These calculated values have been blurred a little, so none is exact

Crystal  Space group  Case  Theory  Remark  Charge-state transition level (-/2-) referenced to the VBM [eV]
monoclinic HfO2  P2_1/c  W_{Hf}–H_{i}  approximate DFT-HSE06  some electrons of W_Hf–H_i(-2) may be the host's own  4.6